Neural-network predictions for known or invented materials (not first-principles results)

Compound, Theory, Remark, Hole barrier from the first layer into the second [eV]
GaAs0.25P0.75/Al0.75Ga0.25As0.875Sb0.125 on AlAs0.36P0.64(001), ML-HSE06+SOC, this method failed a lab check, -0.27